Estimated by a model fitted to DFT

Calculations on Mg on Hf's site next to interstitial Ni in monoclinic HfO2 in P21/c with ML-hybrid DFT (HSE06) yield a complex binding energy for (Mg_{Hf}–Ni_{i}) (q = 0) formed from Mg_{Hf} (q = -2) + Ni_{i} (q = +2) (positive means attraction) of 1.94 eV.